# Surrogate-model predictions for real and hypothetical materials (not simulated directly)

At the ML-r2SCAN with HSE06 band edges level, Al substituting for Zn in Sr2ZnO3 [Pnma, orthorhombic] (remark: further charges may be stable) shows a (0/+) donor level below the conduction band of 0.00 eV.
At the ML-DFT-HSE06 level, a Se-on-Cd antisite in ordered Mg0.2Cd0.8Se [I-4m2, tetragonal] (remark: further charges may be stable) shows a (0/+) donor level below the conduction band of 1.35 eV.